Surrogate-model predictions

Crystal  Space group  System  Theory  Remark  Result
HfZrO4 (HZO)  Pc  pair made of Te incorporated on the O sublattice and Te incorporated on the O sublattice, modeled as an ordered alloy  ML-HSE06  -  association energy for (Te_O-Te_O)[+6] formed from Te_O[+2] + Te_O[+4] (energy released on pairing) 0.43 eV
monoclinic zirconia  -  pair made of In incorporated on the Zr sublattice and Al incorporated on the Zr sublattice  ML-estimated HSE06  shallow levels aren't counted  ε(+1/0) − Ev 0.47 eV
2H-molybdenum disulfide  P6_3/mmc  pair made of a Cr interstitial defect and O incorporated on the S sublattice  estimated HSE06  -  association energy for (O_S-Cr_i)[+1] formed from O_S[0] + Cr_i[+1] (energy released on pairing) 0.15 eV
ZrSiO4 (zirconium silicate)  I4_1/amd  pair made of Ta incorporated on the Zr sublattice and Al incorporated on the Si sublattice  estimated HSE06  shallow levels aren't counted  acceptor ionization energy (0/-1) 5.45 eV
AlN (aluminum nitride)  -  pair made of P incorporated on the N sublattice and Hf incorporated on the Al sublattice  surrogate HSE06  -  association energy for (Hf_Al-P_N)[0] formed from Hf_Al[0] + P_N[0] (energy released on pairing) 0.3 eV
GaSb (gallium antimonide)  -  pair made of Ga on the Sb site and Cd incorporated on the Ga sublattice  surrogate HSE06  -  association energy for Fermi energy at mid-gap (energy released on pairing) 0.04 eV
GaP (gallium phosphide)  -  pair made of a F interstitial defect and Mn incorporated on the Ga sublattice  ML-HSE06  shallow levels aren't counted  ε(+1/0) − Ev 0.38 eV
ferroelectric orthorhombic hafnium oxide  -  pair made of Sn incorporated on the Hf sublattice and Mg incorporated on the Hf sublattice  estimated HSE06  -  association energy for neutral defects (energy released on pairing) 0.42 eV
diamond-cubic Ge  Fd-3m  Se on Ge's site next to Zn on Ge's site  estimated HSE06  -  association energy for neutral defects (energy released on pairing) 3.11 eV
beta-gallium oxide  -  pair made of Mo incorporated on the Ga sublattice and Hf incorporated on the Ga sublattice  estimated HSE06  -  association energy for Fermi energy at the conduction band edge (energy released on pairing) 0.07 eV
GaAs (gallium arsenide)  -  pair made of a C interstitial defect and Nb incorporated on the Ga sublattice  ML-estimated HSE06  -  association energy for Fermi energy at the valence band edge (energy released on pairing) 0.25 eV
Si (silicon)  -  pair made of a substitutional Sc atom and a substitutional N atom  ML-HSE06  shallow levels aren't counted  acceptor ionization energy (0/-1) 1.03 eV
quartz (silica)  P3_221  pair made of a Cu interstitial defect and Zn incorporated on the Si sublattice  estimated HSE06  -  association energy for (Zn_Si-Cu_i)[0] formed from Zn_Si[-1] + Cu_i[+1] (energy released on pairing) 2.71 eV
alpha-tin monoxide  P4/nmm  pair made of Sc incorporated on the Sn sublattice and S incorporated on the O sublattice  estimated HSE06  -  association energy for (S_O-Sc_Sn)[+1] formed from S_O[0] + Sc_Sn[+1] (energy released on pairing) 0.15 eV
4H-SiC  P63mc  F on C's site next to interstitial Cu  ML-predicted HSE06  -  association energy for (F_C-Cu_i)[+1] formed from F_C[+1] + Cu_i[0] (energy released on pairing) 1.68 eV
bromellite (beryllium oxide)  -  pair made of Li incorporated on the Be sublattice and Ge incorporated on the Be sublattice  ML-HSE06  shallow levels aren't counted  ε(+1/-1) − Ev 5.69 eV
cubic calcium fluoride  -  pair made of a Ca monovacancy and C incorporated on the F sublattice  estimated HSE06  shallow levels aren't counted  Ec − ε(-2/-3) 2.92 eV
theta-alumina  -  pair made of an O monovacancy and Se incorporated on the O sublattice  ML-HSE06  shallow levels aren't counted  ε(+3/+2) − Ev 0.31 eV
rutile germanium dioxide  -  pair made of a Be interstitial defect and Br incorporated on the O sublattice  ML-predicted HSE06  -  association energy for (Br_O-Be_i)[+1] formed from Br_O[+1] + Be_i[+2] + 2 e⁻ (energy released on pairing) -0.11 eV
Si2N2O  Cmc21  Ca on Si's site next to Re on Si's site  ML-estimated HSE06  shallow levels aren't counted  ε(-1/-2) − Ev 4.42 eV
C-type scandium oxide  -  pair made of Mn incorporated on the Sc sublattice and Cu incorporated on the Sc sublattice  ML-HSE06  shallow levels aren't counted  acceptor ionization energy (0/-1) 2.05 eV
wurtzite GaN  P63mc  Br on N's site next to Si on Ga's site  surrogate HSE06  -  association energy for Fermi energy at mid-gap (energy released on pairing) -1.26 eV
rhombohedral lithium tantalate  R3c  diffusion of O-site Te via O vacancies, q = 0  estimated r2SCAN  -  migration barrier 3.66 eV
tungstenite (tungsten disulfide)  P6_3/mmc  pair made of a Mn interstitial defect and Mg incorporated on the W sublattice  ML-predicted HSE06  -  association energy for (Mg_W-Mn_i)[-1] formed from Mg_W[-2] + Mn_i[+1] (energy released on pairing) 2.74 eV